Surrogate-model predictions

| Crystal | Space group | Case | Functional | Remark | (2+/+) charge transition level above the VBM [eV] |
|---|---|---|---|---|---|
| monoclinic HfO2 | P21/c | W on Hf's site next to interstitial K | ML-predicted HSE06 hybrid DFT | shallow levels aren't counted | 3.27 |